Predictions of a model fitted to DFT for known or invented materials:

[ML-r²SCAN+rVV10 with HSE06 band edges] SiO2(001) (P4_12_12)/tetragonal PbTiO3(210) heterointerface: barrier height for electrons going from the substrate to the film = 2.48 eV
[ML-r²SCAN+rVV10 with HSE06 band edges] YCuS2(100)/CaAgAs(10-10) heterointerface: barrier height for electrons going from the substrate to the film = 0.63 eV
[ML-r²SCAN+rVV10 with HSE06 band edges] cubic CdS(110)/hexagonal MoO2(0001) heterointerface: barrier height for electrons going from the substrate to the film = -0.18 eV
[ML-r²SCAN+rVV10 with HSE06 band edges] P21/m TiS3(001) on Fd-3m Ge(100): barrier height for electrons going from the substrate to the film = -0.17 eV
[ML-r²SCAN+rVV10 with HSE06 band edges] Cs2PtCl6(100)/BaSnO3(100) heterointerface: barrier height for electrons going from the substrate to the film = 0.10 eV
[ML-r²SCAN+rVV10 with HSE06 band edges] P42/nmc ZrO2(001) on Pmn21 AgCd2GaS4(010): barrier height for electrons going from the substrate to the film = 1.14 eV
[ML-r²SCAN+rVV10 with HSE06 band edges] Ba5Sb4(001)/BaS(100) heterointerface: barrier height for electrons going from the substrate to the film = -0.07 eV
[ML-r²SCAN+rVV10 with HSE06 band edges] Fm-3m ZrO2(111) on R-3 CaSnF6(01-12): barrier height for electrons going from the substrate to the film = 0.46 eV